Estimates for ideal, clean interfaces

Within ML-predicted r²SCAN+rVV10, a RuAl(110) (Pm-3m)/RbTmO2(10-14) (R-3m) junction (remark: this method failed a lab check: work of separation) is found to have a work of separation of 1.13 J/m².